formula & symmetry & case & method & remark & result \\
\hline
In0.5Al0.4375Ga0.0625P/Al0.625Ga0.375As0.3125Sb0.6875 on Si0.5Ge0.5(001) & - & - & ML-HSE06+SOC & this method failed a lab check & electron barrier from the first layer into the second -0.02 eV \\
fcc Al(111)/tetragonal Sm$_{2}$O$_{2}$Te(102) contact & - & - & ML-r2SCAN+rVV10 with HSE06 band edges & this method failed a lab check; 4f levels left out & electron barrier 0.66 eV \\
As2 Ba1 Rh1 & Cmcm & - & ML-r2SCAN+rVV10 & - & predicted band gap 0.00 eV \\
Mo3 O12 Te1 & R$\bar{3}$ & - & ML-r2SCAN+U & - & electronic permittivity 5.98 \\
Zr5MoC6 & C2/m & (10-1) surface & ML-DFT-r2SCAN & - & surface energy 1.56 J/m² \\
SrZnNiF6 & P-31c & - & ML-r2SCAN+U and HSE06 & - & static dielectric constant 6.46 \\
hexagonal Mg$_{3}$BN$_{3}$ & - & interstitial hydrogen (H$_{\mathrm{i}}$) & an ML model of the study of a defect (r2SCAN, against HSE06's band edges) & further charges may be stable & defect's formation energy in mid-gap, under the growth that favours it 0.33 eV \\
tetragonal WSi$_{2}$(101)/tetragonal LaOF(001) contact & - & - & ML-r2SCAN+rVV10 with HSE06 band edges & this method failed a lab check & electron barrier 3.04 eV \\
Au1 Ir3 Mn2 Rh1 & Cmmm & - & ML-DFT-r2SCAN & - & shear modulus 118 GPa \\
Ta26W3Bi & P4/mmm & (101) surface & ML-DFT-r2SCAN & - & adsorption energy of O by r2SCAN -2.96 eV \\
fcc Au(100)/hexagonal GaN(10$\bar{1}$0) contact & - & - & ML-r2SCAN+rVV10 with HSE06 band edges & this method failed a lab check & electron barrier 1.53 eV \\
GaAs/AlAs0.5Sb0.5 on InP(001) & - & - & ML-HSE06+SOC & this method failed a lab check & hole barrier from the first layer into the second 0.23 eV \\
cubic NiAl(110)/tetragonal Cu$_{2}$ZnSiTe$_{4}$(001) contact & - & - & ML-r2SCAN+rVV10 with HSE06 band edges & this method failed a lab check & electron barrier 0.48 eV \\
Ag3 Al2 Ga1 S6(10$\bar{1}$0) slab & P$\bar{6}$2m & - & ML-r2SCAN+rVV10 & - & ionization energy 6.00 eV \\
Fe12 Hf3 N10 Tl1 & P4/mmm & - & ML-DFT-PBEsol & - & shear modulus 96 GPa \\
CdTe(110) contacted by IrSn & - & - & ML-r2SCAN with HSE06 band edges & this method failed a lab check & electron barrier 0.27 eV \\
Ag1 Al2 Cr1(001) slab & Pmm2 & - & ML-DFT-r2SCAN & - & work function 4.31 eV \\
Cr1 Cu2(0001) slab & P$\bar{3}$m1 & - & ML-DFT-r2SCAN & - & surface energy 1.61 J/m² \\
glassy Ge$_{0.69}$Zr$_{0.31}$O$_{2}$ & - & - & ML-r2SCAN with HSE06's shift & a learned potential made the glass; this method failed a lab check & predicted Tauc gap 5.07 eV \\
glassy Ge$_{0.14}$Sb$_{0.31}$Se$_{0.55}$ & - & - & ML-r2SCAN+rVV10 & a learned potential made the glass & formation energy -0.15 eV/atom \\
P-4m2 InGaP2(112) [zincblende (110)] on P-3m1 Pr2O2S(01-11) & - & - & ML-r2SCAN+rVV10 with HSE06 band edges & 4f levels left out & valence offset (film less substrate) 1.48 eV \\
CsBaGdMo3O12 & Cmc21 & - & ML-r2SCAN+U, with HSE06's ε∞ & - & static dielectric constant 10.3 \\
AlSb(001) contacted by ZrPd$_{3}$ & - & - & ML-DFT-r2SCAN & - & interface energy 0.63 J/m² \\
Bi1 O6 Y3 & C2 & - & ML-DD-RSH-CAM with spin-orbit coupling & - & predicted band gap 4.37 eV \\